# A fitted model's guesses (not first-principles results)

[ML-HSE06 hybrid DFT] Zn3Mo2O9 [P21/m] (remark: without LO-TO splitting): highest zone-center phonon = 1011 cm-1
[ML-r2SCAN meta-GGA] orthorhombic cesium nickel selenide (Cs2Ni3Se4) [Fmmm, No. 69] (remark: without LO-TO splitting): highest zone-center phonon = 287 cm-1
[ML-r2SCAN meta-GGA] monoclinic palladium titanium oxide (PdTiO4) [P2/c, No. 13] (remark: without LO-TO splitting): highest zone-center phonon = 756 cm-1
[ML-r²SCAN+U] monoclinic copper scandium gallium oxide (CuSc2GaO6) [C2/m, No. 12] (remark: without LO-TO splitting): highest zone-center phonon = 681 cm-1
[ML-r2SCAN meta-GGA] Zr6Ni7Al16 [Fm-3m] (remark: without LO-TO splitting): highest zone-center phonon = 403 cm-1
[ML-r2SCAN meta-GGA] trigonal Ti-Pd-In compound Ti2Pd3In [P-3m1, No. 164] (remark: without LO-TO splitting): highest zone-center phonon = 223 cm-1
[ML-HSE06+D3] NaBeGe2Os2 [P1] (remark: without LO-TO splitting): highest zone-center phonon = 576 cm-1
[ML-r2SCAN meta-GGA] orthorhombic tantalum niobium boride (Ta3Nb2B6) [Cmmm, No. 65] (remark: without LO-TO splitting): highest zone-center phonon = 750 cm-1
[ML-r²SCAN+rVV10] tetragonal magnesium mercury beryllium sulfide (MgHg2BeS4) [I-42m, No. 121] (remark: without LO-TO splitting): highest zone-center phonon = 478 cm-1
[ML-r²SCAN+rVV10] Ba(AsF6)2 [P1] (remark: without LO-TO splitting): highest zone-center phonon = 751 cm-1
[ML-r2SCAN meta-GGA] Ca3GeO [Pnma] (remark: without LO-TO splitting): highest zone-center phonon = 422 cm-1
[ML-r2SCAN meta-GGA] orthorhombic Mg2GeS4 [Ama2, No. 40] (remark: without LO-TO splitting): highest zone-center phonon = 412 cm-1
[ML-r2SCAN meta-GGA] triclinic strontium copper silver fluoride (SrCuAgF5) [P-1, No. 2] (remark: without LO-TO splitting): highest zone-center phonon = 478 cm-1
[ML-r²SCAN+rVV10] monoclinic thallium mercury palladium chloride (Tl2HgPdCl6) [C2/m, No. 12] (remark: without LO-TO splitting): highest zone-center phonon = 334 cm-1
[ML-r²SCAN+U] monoclinic strontium bismuth tantalum oxide (Sr3Bi2TaO9) [P21/c, No. 14] (remark: without LO-TO splitting): highest zone-center phonon = 709 cm-1
[ML-r²SCAN+U] triclinic Co7Si6O12Cl14 [P1, No. 1] (remark: without LO-TO splitting): highest zone-center phonon = 1109 cm-1
[ML-r²SCAN+U] LuMnO3 [Pnma] (remark: without LO-TO splitting): highest zone-center phonon = 630 cm-1
[ML-r²SCAN+U] V2Fe2SnTeO8 [Pnma] (remark: without LO-TO splitting): highest zone-center phonon = 858 cm-1
[ML-r2SCAN meta-GGA] Sr2ZnGe2O7 [P-421m] (remark: without LO-TO splitting): highest zone-center phonon = 846 cm-1
[ML-r²SCAN+rVV10] orthorhombic NaScP2S6 [Fdd2, No. 43] (remark: without LO-TO splitting): highest zone-center phonon = 616 cm-1
[ML-r2SCAN meta-GGA] tetragonal silver manganese rhodium oxide (AgMnRhO4) [P4122, No. 91] (remark: without LO-TO splitting): highest zone-center phonon = 632 cm-1
[ML-r2SCAN meta-GGA] Ba2V2Te2O11 [P2/c] (remark: without LO-TO splitting): highest zone-center phonon = 929 cm-1
[ML-r²SCAN+rVV10] Ba3Zn2Sb4 [C2/m] (remark: without LO-TO splitting): highest zone-center phonon = 189 cm-1
[ML-r2SCAN meta-GGA] NaCaBiF6 [P3] (remark: without LO-TO splitting): highest zone-center phonon = 423 cm-1
[ML-r²SCAN+U] monoclinic CaAl(C2O4)2·2H2O [C2/m, No. 12] (remark: without LO-TO splitting): highest zone-center phonon = 3613 cm-1
[ML-r²SCAN+rVV10] rhombohedral silver bismuth neptunium sulfide (Ag3Bi3NpS8) [R-3m, No. 166] (remark: without LO-TO splitting): highest zone-center phonon = 269 cm-1
[ML-r²SCAN+rVV10] tetragonal Fr2PBr5 [I4mm, No. 107] (remark: without LO-TO splitting): highest zone-center phonon = 363 cm-1
[ML-r²SCANh] orthorhombic strontium calcium tin oxide (SrCa2Sn2O7) [Cmc21, No. 36] (remark: without LO-TO splitting): highest zone-center phonon = 753 cm-1
[ML-r2SCAN meta-GGA] tetragonal calcium fluoride (CaF2) [P4/mmm, No. 123] (remark: without LO-TO splitting): highest zone-center phonon = 372 cm-1
[ML-r2SCAN meta-GGA] monoclinic beryllium phosphide (BeP2) [P21/c, No. 14] (remark: without LO-TO splitting): highest zone-center phonon = 652 cm-1
[ML-r²SCAN+U] TlMgCrF6 [Ima2] (remark: without LO-TO splitting): highest zone-center phonon = 601 cm-1
[ML-r²SCAN+U] monoclinic TiVO4(OH) [Cc, No. 9] (remark: without LO-TO splitting): highest zone-center phonon = 3412 cm-1